Properties predicted by machine learning for possibly hypothetical materials:

[ML-r²SCAN] Mg2SnO4 in I4/mmm, at 300 K: isotopically pure lattice thermal conductivity = 11.7 W/m·K
[ML-r²SCAN] cubic lutetium oxyhydride in P-43m: κ_L (avg., isotopically pure, 300 K, r2SCAN-BTE) = 21.5 W/m·K
[ML-r²SCAN] VOF3 in P212121, at 300 K: isotopically pure lattice thermal conductivity = 1.44 W/m·K
[ML-r²SCAN+rVV10] tetragonal SrZnTe2 in P-4m2: κ_L (avg., isotopically pure, 300 K, r2SCAN-BTE) = 1.38 W/m·K